Estimates for ideal, clean interfaces

Within ML-estimated r2SCAN+rVV10, the interface between Re(0001) and CdF<sub>2</sub>(111) (remark: this method failed a lab check: a work of adhesion's change between two substrates) is found to have a work of separation of 1.12 J/m².

Within ML-estimated r2SCAN+rVV10, SrSnO<sub>3</sub>(010) with a cubic CdS(110) overlayer is found to have a work of separation of 1.09 J/m².

Within ML-estimated r2SCAN+rVV10, InS(010) with a ScPt(110) overlayer (remark: this method failed a lab check: work of separation) is found to have a work of separation of 2.04 J/m².

I4/mcm CuAl2(110) on P63/mmc Co(0001) was studied in ML-estimated r2SCAN+rVV10, where its work of separation equals 3.69 J/m².

P4/nmm BaHfN2(001) on P43212 Cu2S(100) was studied in ML-estimated r2SCAN+rVV10, where its work of separation equals 0.63 J/m².

Within ML-estimated r2SCAN+rVV10, the interface between Pt<sub>3</sub>Sn(111) and β-gallia-structured Ga<sub>2</sub>O<sub>3</sub>(100) (remark: this method failed a lab check: a work of adhesion's change between two substrates) is found to have a work of separation of 0.7 J/m².

YPt<sub>3</sub>(110) with a TiSb<sub>2</sub>(101) overlayer was studied in ML-estimated r2SCAN+rVV10, where its work of separation equals 3.3 J/m².

K<sub>2</sub>Te(110) with a RuSi(110) overlayer was studied in ML-estimated r2SCAN+rVV10, where its work of separation equals 0.86 J/m².

Within ML-estimated r2SCAN+rVV10, Zr<sub>3</sub>GeO<sub>8</sub>(101) with a NbAu<sub>2</sub>(10-10) overlayer (remark: this method failed a lab check: work of separation) is found to have a work of separation of 2.98 J/m².

Within ML-estimated r2SCAN+rVV10, AgCoO<sub>2</sub>(0001) with a LuPO<sub>4</sub>(110) overlayer is found to have a work of separation of 0.67 J/m².

Pnma YScO3(100) on P4/nmm LaSF(101) was studied in ML-estimated r2SCAN+rVV10, where its work of separation equals 1.22 J/m².

CaMg<sub>2</sub>Bi<sub>2</sub>(0001) with a GaAs(110) overlayer was studied in ML-estimated r2SCAN+rVV10, where its work of separation equals 0.76 J/m².